Properties predicted by machine learning for known or invented materials:

We ran ML-DFT-r2SCAN on NiZn$_{10}$Sr$_5$O$_{16}$ (space group #4) and found that its predicted direct band gap is 1.36 eV. When InCo$_4$BaO$_7$ (space group #1) is calculated with ML-DFT-HSE06, the predicted direct band gap is 1.96 eV. We ran ML-r²SCAN+U+rVV10 on Hg$_2$Cd$_2$MgCaCl$_{12}$ (space group #2) and found that its predicted direct band gap is 3.09 eV. When ZrCa$_4$As$_4$ (space group #4) is calculated with ML-r²SCAN+rVV10, the predicted direct band gap is 1.45 eV.